ML-r2SCAN+rVV10 gives Pm-3m NiAl(110) on R-3m CaCN2(11-20), fit 2 (remark: this method failed a lab check) an interfacial work of separation of 0.82 J/m².
ML-r2SCAN+rVV10 gives MgF₂ (101) on top of BaMg₂As₂ (101̄1) (remark: this method failed a lab check) an interfacial work of separation of 0.55 J/m².
ML-r2SCAN+rVV10 predicts that PdTe (101̄1) on top of CoGe₂ (201) (remark: this method failed a lab check) has an interfacial work of separation of 1.71 J/m².
ML-r2SCAN+rVV10 gives Ti₂AlC (0001) on top of Rh₂P (111) (remark: this method failed a lab check) an interfacial work of separation of 4.36 J/m².
ML-r2SCAN+rVV10 gives Li (110) on top of LaPd₃ (100) (remark: this method failed a lab check) an interfacial work of separation of 2.68 J/m².
ML-r2SCAN+rVV10 gives NbIr₃ (100) on top of GaP (100) (remark: this method failed a lab check) an interfacial work of separation of 4.16 J/m².
ML-r2SCAN+rVV10 predicts that WC (112̄0) on top of NiSi₂ (111), coincidence cell 3 (remark: this method failed a lab check) has an interfacial work of separation of 3.28 J/m².
ML-r2SCAN+rVV10 gives P-3m1 Mg3Sb2(0001) on I-42d CuGaSe2(103) (remark: this method failed a lab check) an interfacial work of separation of 0.98 J/m².
ML-r2SCAN+rVV10 gives BP (111)B on top of hexagonal GaN (101̄0) (remark: this method failed a lab check) an interfacial work of separation of 2.65 J/m².
ML-r2SCAN+rVV10 gives CuAu₃ (111) on top of TaN (101̄0) [P6̄m2] (remark: this method failed a lab check) an interfacial work of separation of 1.49 J/m².
ML-r2SCAN+rVV10 predicts that NaF (100) on top of Cu₃Al (100) (remark: this method failed a lab check) has an interfacial work of separation of 0.54 J/m².
ML-r2SCAN+rVV10 predicts that Na (110) on top of hexagonal MoTe₂ (0001) (remark: this method failed a lab check) has an interfacial work of separation of 0.55 J/m².
ML-r2SCAN+rVV10 predicts that HoAs (100) on top of monoclinic HfO₂ (101̄) (remark: this method failed a lab check) has an interfacial work of separation of 1.21 J/m².
ML-r2SCAN+rVV10 gives CaMnO₃ (001) on top of FeSe₂ (001) (remark: this method failed a lab check) an interfacial work of separation of 1.61 J/m².
ML-r2SCAN+rVV10 gives PaIr₃ (100) on top of AgI (100) (remark: this method failed a lab check) an interfacial work of separation of 1.85 J/m².
ML-r2SCAN+rVV10 gives RbLuS₂ (101̄4) on top of BaSnO₃ (110), coincidence cell 4 (remark: this method failed a lab check) an interfacial work of separation of 0.86 J/m².
ML-r2SCAN+rVV10 gives MgBr₂ (0001) on top of cubic C (110) (remark: this method failed a lab check) an interfacial work of separation of 0.26 J/m².
ML-r2SCAN+rVV10 predicts that TiN (100) on top of As₂O₅ (101) (remark: this method failed a lab check) has an interfacial work of separation of 2.32 J/m².
ML-r2SCAN+rVV10 gives ZnSiAs₂ (100) on top of Y₃Ge₅ (011) (remark: this method failed a lab check) an interfacial work of separation of 1.29 J/m².
ML-r2SCAN+rVV10 predicts that MgI₂ (0001) on top of Cu (110), coincidence cell 4 (remark: this method failed a lab check) has an interfacial work of separation of 0.58 J/m².
ML-r2SCAN+rVV10 predicts that Ba₃TiS₅ (001) on top of SrS (100) (remark: this method failed a lab check) has an interfacial work of separation of 0.56 J/m².
ML-r2SCAN+rVV10 predicts that P4/nmm LaCuOS(101) on I41/amd Mo2N(101) (remark: this method failed a lab check) has an interfacial work of separation of 2.62 J/m².
ML-r2SCAN+rVV10 predicts that ε-GaSe (0001) on top of Mg₃NF₃ (100) (remark: this method failed a lab check) has an interfacial work of separation of 0.33 J/m².
ML-r2SCAN+rVV10 predicts that I4/mcm Mo5Si3(101) on I41md NbAs(103) (remark: this method failed a lab check) has an interfacial work of separation of 3.10 J/m².